- MgCu2Te2 (space group P-3m1, no. 164), Cu_{Mg}: ML-r2SCAN with HSE06 band edges (remark: further charges may be stable) (0/-1) level relative to the valence band maximum 0.0 eV
- Cs3YP2O8 (space group P21, no. 4), Mg_{Y}: ML-HSE06 (remark: further charges may be stable) (0/-1) level relative to the valence band maximum 1.0 eV
- mazorite (Ba3P2O8), K_{Ba}: ML-HSE06 (remark: further charges may be stable) (0/-1) level relative to the valence band maximum 0.5 eV
- CaBa3GeN4 (space group C2, no. 5), Al_{Ge}: ML-r2SCAN with HSE06 band edges (remark: further charges may be stable) (0/-1) level relative to the valence band maximum 0.5 eV
- LuAM (Al2Lu4O9), Mg_{Al}: ML-DD-RSH-CAM (remark: further charges may be stable) (0/-1) level relative to the valence band maximum 2.3 eV
- HgGa2In2As4O (space group P2/m, no. 10), Vac_{O}: ML-DD-RSH-CAM (remark: further charges may be stable) (0/-1) level relative to the valence band maximum 0.6 eV
- PdTb2BaO5 (space group Pnma, no. 62), N_{O}: ML-r2SCAN with HSE06 band edges (remark: further charges may be stable; 4f levels left out) (0/-1) level relative to the valence band maximum 1.6 eV
- C28H16Cu2FeN12 (space group P-1, no. 2), Si_{N}: ML-HSE06 (remark: further charges may be stable) (0/-1) level relative to the valence band maximum 1.5 eV